Estimates from a network trained on simulations for possibly hypothetical materials

UK2O4 (I4/mmm), substitutional rhodium impurity at the uranium site, growth conditions giving the lowest defect formation energy by ML-r2SCAN with HSE06 band edges (remark: further charges may be stable) -> formation energy with Fermi level at valence band top (charge +2) 1.5 eV
Th2NaK3Te6 (C2/m) by ML-r2SCAN+rVV10 -> formation energy with spin-orbit coupling -1.4 eV/atom
AgNiCoFe (Pmmm) by ML-r2SCAN -> reflectance (550 nm) 64 %
Ba2CaWO6 (C2/m) by ML-r2SCAN -> total infrared intensity 10616 km/mol
Pd2Mg9Ca (I41/amd) by ML-r2SCAN -> least unscreened plasma energy over polarisations 3.7 eV
MgZnTe2 (Pmn21) by ML-r2SCAN+rVV10 shifted to the HSE06 gap -> birefringence at long wavelengths 0.019
Co4Ni3 (R-3m) by ML-r2SCAN+rVV10 -> density 9 g/cm³
CrSbTe3 (R3m), calculated at 300 K by ML-r2SCAN+rVV10 -> heat capacity weighted anharmonic linewidth percent of frequency 1.2